Task: estimate the ML-r²SCAN result for a neutral O vacancy in CuMg9O10 (C2/m) (O-rich).
Answer: defect formation energy 4.8 eV

Task: estimate the ML-r²SCAN result for Na₆OTe₂ (P3̄m1).
Answer: bulk modulus 27 GPa

Q: What does ML-r²SCAN give for NbB on AlGaAs2(001)?
A: The interface energy is 1.6 J/m².

Q: What does ML-r2SCAN+rVV10 give for amorphous (WO₃)₀.₈₄₄(Ta₂O₅)₀.₁₅₆ (remark: a learned potential made the glass)?
A: The formation energy is -2.4 eV/atom.

Q: What does ML-r2SCAN+rVV10 with HSE06 band edges give for In(110) on a RbLaO₂(101̄4) substrate (remark: this method failed a lab check)?
A: The electron barrier is 2.0 eV.

Task: estimate the ML-r2SCAN+rVV10 result for a WN(101̄0)/GaAs(110) junction (remark: this method failed a lab check).
Answer: work of separation 0.5 J/m²

Task: estimate the ML-r²SCAN result for LaAg4Zr2 (Cmmm).
Answer: estimated band gap 0.0 eV

Task: estimate the ML-HSE06 with spin–orbit coupling result for the In₀.₀₆₂₅Al₀.₉₃₇₅As₀.₃₁₂₅P₀.₆₈₇₅/Ge interface, pseudomorphic on GaAs(110) (remark: this method failed a lab check).
Answer: hole barrier from the first layer into the second -1.4 eV

Q: What does ML-r2SCAN with HSE06 band edges give for a Cr/AlN(0001̄) stack (remark: this method failed a lab check)?
A: The electron barrier is 2.2 eV.

Task: estimate the ML-r2SCAN+D3 result for amorphous As14Se41S45 (remark: a learned potential made the glass).
Answer: formation energy 0.1 eV/atom

Q: What does ML-r2SCAN+U give for Ba2Mn15Cr4Pb2O26 (Pna21)?
A: The shear modulus is 44 GPa.

Task: estimate the ML-r2SCAN, quasi-harmonic to first order result for Ba31ScO31N (P4mm).
Answer: mean linear thermal expansion at 300 K by r2SCAN 14 10⁻⁶/K